Ac2(SO4)3 (C2/c) / ML-HSE / predicted bandgap energy: 7.73 eV
Na2CaSi (F-43m), at 300 K / ML-r²SCAN / isotopically pure lattice thermal conductivity: 1.93 W/(m·K)
triclinic CaScAl₃O₇ (P1̄, triclinic), carriers: electrons / ML-HSE06 with spin-orbit coupling where it matters, over all directions / effective mass of electrons: 0.50 m₀
cubic MgRhIrGa (F4̄3m, cubic) / ML-r²SCAN / predicted bandgap energy: 0.00 eV
crystalline TiAlC₂/a-HfO₂ gate stack, interfacial oxygen 2 nm⁻² / ML-r²SCAN (remark: a learned potential made the glass; this method failed a lab check) / effective work function: 3.56 eV
Ge₀.₁₅₆₂₅Si₀.₈₄₃₇₅/ZnSe₀.₉₃₇₅S₀.₀₆₂₅ heterostructure, strained to ZnS₀.₀₆₂₅Se₀.₈₁₂₅Te₀.₁₂₅ (110) / ML-HSE06+SOC (remark: this method failed a lab check) / CBO (second layer − the first layer): 0.28 eV
monoclinic K₁₆BaLiPO₁₃ (Cm, monoclinic), point defect Oᵢ / ML-HSE (remark: further charges may be stable) / charge-state transition level (+/0) referenced to the VBM: 0.30 eV
HfFeZn2 (Cmcm) / ML-r²SCAN / intraband plasma frequency: 3.38 eV
SiO₂–Sc₂O₃–Ta₂O₅ glass (93.6 mol% SiO₂, 5.3 mol% Sc₂O₃, 1.1 mol% Ta₂O₅) / ML-r²SCAN (remark: a learned potential made the glass) / predicted bandgap with tail states: 4.70 eV
tetragonal Si₅As₆O₂₅ (P4₂/mcm, tetragonal) / ML-r²SCAN / K0: 123 GPa
tetragonal MnZrU₃N₈ (I4mm, tetragonal), point defect v_N⁰, under nitrogen-rich conditions / ML-r²SCAN / defect formation enthalpy ΔHf: 0.17 eV
monolayer PtS2 on V(110) / ML-r²SCAN+rVV10 with HSE06 band edges (remark: this method failed a lab check) / n-type Schottky barrier height: 1.86 eV
rhombohedral Ba₄Al₇ (R3̄m, rhombohedral) / ML-r²SCAN+rVV10 / formation energy per atom: -0.26 eV atom⁻¹
monoclinic ThGa₂Si₂(110) surface (C2/c, monoclinic) / ML-r²SCAN / vacuum work function: 4.02 eV
Al₂O₃–B₂O₃–SiO₂ glass (28.7 mol% Al₂O₃, 26.4 mol% B₂O₃, 45 mol% SiO₂) / ML-r²SCAN with HSE06's shift (remark: a learned potential made the glass; this method failed a lab check) / predicted optical band gap (Tauc): 6.86 eV
cubic SrZrO₃(100) on top of SiC₂N₄(100) / ML-r²SCAN+rVV10 (remark: this method failed a lab check) / interface separation energy: 1.48 J/m²
La3CuSiS7 (R-3) / ML-r²SCAN / K0: 67 GPa
Sb(0001) in contact with Al₂O₃(100) (β-gallia structure) / ML-r²SCAN+rVV10 (remark: this method failed a lab check) / work of interfacial separation per unit area: 0.26 J/m²
Ho5SbS4 (Immm), (110) surface / ML-r²SCAN / surface energy γ: 0.65 J/m²
tetragonal ZnSnAs₂ (zinc tin arsenide) (I4̄2d, tetragonal), point defect Nd_Zn / ML-HSE (remark: further charges may be stable; 4f levels left out) / charge-state transition level (+/0) referenced to the VBM: 0.74 eV
trigonal GeAs₄S₇ (P3̄m1, trigonal) / ML-vdW-DF-cx / predicted bandgap energy: 0.47 eV
Cc Cu2SiS3(010) on F-43m CdTe(111)B, fit 2 / ML-r²SCAN+rVV10 with HSE06 band edges / VBO (film − the substrate): -0.25 eV
tetragonal Rh₂ThGa(112) surface (I4/mmm, tetragonal) / an ML model of the study of adsorption in HSE06 (starting from r²SCAN's structures) / HSE06 adsorption energy of S: -2.01 eV
NaMgF₃(010) on top of CuAlS₂(103) / ML-r²SCAN+rVV10 (remark: this method failed a lab check) / interface separation energy: 0.76 J/m²
triclinic KC₆O₃SF₂Cl₂ (P1̄, triclinic), K diffusion via vacancies, ion charge: 1, path: the easiest / ML-r²SCAN+rVV10 on a learned potential's paths / E_mig: 0.56 eV
Hf₄₃Ge₃₂Te₂₅ glass (at.%) / ML-r²SCAN+rVV10 (remark: a learned potential made the glass) / Young's modulus (Y): 70 GPa
triclinic C₂₀H₂₃N₃O₇ (P1, triclinic) / ML-HSE / predicted bandgap energy: 3.19 eV
Sc4InN5 (P4/nmm) / ML-r²SCAN / formation energy per atom: -1.70 eV atom⁻¹
orthorhombic CaAl₂SiS₆ (Cmce, orthorhombic), point defect v_S⁰, under sulfur-rich conditions / ML-r²SCAN / defect formation enthalpy ΔHf: 2.93 eV
monoclinic TaTiSbO₆ (Pc, monoclinic) / ML-r²SCAN / average LTC at 300 K excluding isotope scattering, from r2SCAN Boltzmann transport calculations: 3.02 W/(m·K)
rhombohedral Ba₃YScS₆ (R3̄c, rhombohedral) / ML-r²SCAN+rVV10 and HSE06 / static dielectric constant: 14.1
triclinic NiAl₃₁O₄₈ (P1, triclinic) / ML-r²SCAN (remark: without LO-TO splitting) / highest Γ-point phonon frequency: 872 cm⁻¹